Estimates for ideal, clean interfaces

Ca4Sb2O(001)/RbBr(100) by ML-estimated r2SCAN+rVV10 -> work of separation 0.57 J/m²
MnAl(001)/BaO2(001) by ML-estimated r2SCAN+rVV10 (remark: this method failed a lab check: work of separation) -> work of separation 3.95 J/m²
SrPd2(100)/PrOCl(001) by ML-estimated r2SCAN+rVV10 (remark: this method failed a lab check: work of separation) -> work of separation 0.69 J/m²
LiPb(10-11)/tetragonal BaTiO3(100) by ML-estimated r2SCAN+rVV10 (remark: this method failed a lab check: work of separation) -> work of separation 1.65 J/m²
Pm-3m K3OI(110) on Ima2 Ca2Al2O5(010) by ML-estimated r2SCAN+rVV10 -> work of separation 0.38 J/m²
Cr(100)/GaSb(110) by ML-estimated r2SCAN+rVV10 (remark: this method failed a lab check: work of separation) -> work of separation 1.91 J/m²
ThNi2(0001)/MgTe2O5(010) by ML-estimated r2SCAN+rVV10 (remark: this method failed a lab check: work of separation) -> work of separation 4.57 J/m²
P63/mmc Pm(0001) on R-3m RbLaS2(0001) by ML-estimated r2SCAN+rVV10 (remark: this method failed a lab check: work of separation) -> work of separation 0.27 J/m²
Cmc21 Cs2S3(010) on Cmc21 SrBi2Ta2O9(100) by ML-estimated r2SCAN+rVV10 -> work of separation 0.52 J/m²
Pd4S(001)/Pd7Se4(100) by ML-estimated r2SCAN+rVV10 -> work of separation 2.86 J/m²
rock salt-type ZrC(001)/Zr(0001) interface by ML-estimated r2SCAN+rVV10 (remark: this method has passed no lab check, and failed one on pairs that react) -> work of separation 3.04 J/m²
BeTe(110)/HgCdO2(100) by ML-estimated r2SCAN+rVV10 -> work of separation 0.94 J/m²
Al(110)/Mg2Sn(111) by ML-estimated r2SCAN+rVV10 (remark: this method failed a lab check: work of separation) -> work of separation 1.07 J/m²
V3Sn(100)/TiN(100) by ML-estimated r2SCAN+rVV10 -> work of separation 2.79 J/m²
Cu3Au(110)/CoSn2(100) by ML-estimated r2SCAN+rVV10 -> work of separation 2.16 J/m²
ThNi2(10-11)/V3B4(112) by ML-estimated r2SCAN+rVV10 -> work of separation 3.75 J/m²